Surrogate-model predictions

Within ML-hybrid DFT (HSE06), a complex of Zr at the Si position and Fe at an interstitial site in β-trisilicon tetranitride (remark: shallow levels aren't counted) is found to have a (2+/+) defect level above the top of the valence band of 0.67 eV.
Within ML-estimated hybrid DFT (HSE06), a complex of Na at the Ge position and S at the O position in quartz-type germanium(IV) oxide (remark: shallow levels aren't counted) is found to have a (3+/2+) defect level above the top of the valence band of 1.44 eV.